ML estimates for possibly hypothetical materials.

[ML-RPBE] cubic GaCu₂Li (space group Fm3̄m), (111) facet: adsorption energy of H by RPBE = -0.05 eV
[ML-r2SCAN+U] rhombohedral BaNiS₂O₈ (space group R3̄): mean electron effective mass = 30 m_e
[ML-r2SCAN meta-GGA] Fe2B5Pt15Rh3 (space group I4/mmm): predicted band gap = 0.00 eV
[ML-r2SCAN meta-GGA] monoclinic ZrMgSm₂O₆ (space group P2₁/c) (remark: without LO-TO splitting): highest zone-center phonon frequency = 674 cm-1
[ML-r2SCAN meta-GGA] amorphous Te68Ta32 oxynitride with 23% N (remark: a learned potential made the glass): predicted gap with tail states = 2.11 eV
[ML-r2SCAN+rVV10] monoclinic RbCs₅H₆ (space group C2/m), (221) facet: ionization energy = 3.32 eV
[ML-r2SCAN meta-GGA] monoclinic CrIn₃F₆ (space group P2): formation energy = -2.32 eV/atom
[ML-HSE06 hybrid DFT] cubic strontium indium oxide (SrIn₂O₄) (space group P4̄3m), (111) facet, from the bulk band edges: ionization energy = 5.40 eV
[ML-r2SCAN meta-GGA] TiFe2Ga on InAs(110): interface energy = 0.76 J/m²
[ML-r2SCAN+rVV10] Os(0001) on Ti-ended Ti2AlN(0001) (211 MAX structure) (remark: this method failed a lab check): work of separation = 6.34 J/m²
[ML-r2SCAN meta-GGA] Bi3AsS6 (space group P21/m) (remark: without LO-TO splitting): highest zone-center phonon frequency = 346 cm-1
[ML-r2SCAN meta-GGA] alpha-cerium disulfide, (Ce_S + S_Ce) defect complex, charge: 0: energy to exchange two nearby atoms = 6.62 eV